Estimates for ideal, clean interfaces

Q: What does ML-r2SCAN+rVV10 give for orthorhombic SrSn(010) on top of orthorhombic TiGe$_{2}$(010)?
A: The interface separation energy is 1.02 J/m^2.